| Crystal | Symmetry | Functional | Reflectance (633 nm) [%] |
|---|---|---|---|
| tetragonal Ti4AuPt3Y2 | I4mm, tetragonal | ML-r2SCAN | 55.3 |